However they are worded, all statements below give machine-learned estimates of the named method's results, not calculations or measurements. Some random noise has been added.

The defect-pair binding energy (all species neutral, positive for attraction) for one La atom in place of a host Ca atom paired with one Ge atom in place of a host Ca atom at nearest-neighbour distance in CaF2 (Fm-3m), according to surrogate HSE06, is about 1.3 eV.
Based on surrogate r2SCAN, the segregation energy for the Na_i defect at the Si(110) face beneath a layer of Zr5Ge3 (Mn5Si3 type) (remark: an idealized interface) is estimated at -1.01 eV.
The value we adopt for the surrogate HSE06 pair binding strength (energy by which the neutral pair lies below its separate neutral constituents) of a complex of one Cl atom in an interstitial position and an extra Au atom between lattice sites at nearest-neighbour separation in cuprite Cu2O is 1.4 eV.
For the In_Si substitutional defect at the buried interface of WNi4-covered Si(001) (remark: an idealized interface), surrogate r2SCAN gives the best-site segregation energy as -1.69 eV.
We report the surrogate r2SCAN bulk-to-interface transfer energy (dopant energy at the best interface site minus that in the semiconductor) for an extra Ti atom between lattice sites located at the SiGe(001)/amorphous Al0.9Mg0.1O1.45 boundary (remark: an idealized interface; a learned potential made the glass) as about -2.11 eV.
Surrogate r2SCAN+rVV10 interfacial work of separation (both surfaces relaxed, impurity retained by the one that binds it more strongly) for Cr(110) in contact with fluorite-type CaF2(111) across an interface containing a sheet density of 1.2e15 N atoms per cm² (remark: this method failed a lab check: a work of adhesion's change between two substrates): about 0.47 J/m².
Turning to the W_i defect next to an extra Sc atom between lattice sites in In2O3 (remark: all defects neutral), the surrogate HSE06 binding energy amounts to about -0.8 eV.
The surrogate r2SCAN data give the dopant segregation energy (positive if the dopant prefers the semiconductor interior to every interface site) for an interstitial B atom at the junction of Bi and Si(001) (remark: an idealized interface) as about -2.2 eV.
The surrogate r2SCAN value of the segregation energy (negative when the best interface site is more stable than a site inside the semiconductor) for a single Ga atom replacing Si at the interface of CuS2 (relaxed from COD 9000742) on Si(001) (remark: an idealized interface) is -0.9 eV.
The segregation energy (negative when the best interface site is more stable than a site inside the semiconductor) that surrogate r2SCAN assigns to the Zn interstitial at the interface between YPt2 and Si(110) (remark: an idealized interface) is about -1.37 eV.
